Estimated by a model fitted to DFT

Within ML-r2SCAN+rVV10, MgAl2O4(110) [Fd-3m]/GaP(110) [F-43m] is found to have a work of separation W_sep of 1.13 J/m2.
Within ML-r2SCAN+rVV10, Ru(0001) [P63/mmc]/Ag2GeO3(010) [P212121] (remark: this method failed a lab check: work of separation) is found to have a work of separation W_sep of 2.17 J/m2.
Within ML-r2SCAN+rVV10, I41/amd YSi2(101) on P63/mcm Ti5Si3(10-10) is found to have a work of separation W_sep of 3.5 J/m2.
Sb(0001) bonded to wurtzite-structured BeO(10−10) was studied in ML-r2SCAN+rVV10 (remark: this method failed a lab check: a work of adhesion's change between two substrates), where its work of separation W_sep equals 0.28 J/m2.
Within ML-r2SCAN+rVV10, SrTiO3(110) [Pm-3m]/Sr2B2O5(100) [P21/c] is found to have a work of separation W_sep of 0.92 J/m2.
Within ML-r2SCAN+rVV10, Sr2NI(10-11) [R-3m]/Sb2S3(101) [Pnma] is found to have a work of separation W_sep of 0.52 J/m2.
BiAlO3(11-20) [R3c]/HfSe3(001) [P21/m] was studied in ML-r2SCAN+rVV10, where its work of separation W_sep equals 0.34 J/m2.
CuAl(001) [C2/m]/CaCd2Sb2(0001) [P-3m1] was studied in ML-r2SCAN+rVV10 (remark: this method failed a lab check: work of separation), where its work of separation W_sep equals 1.57 J/m2.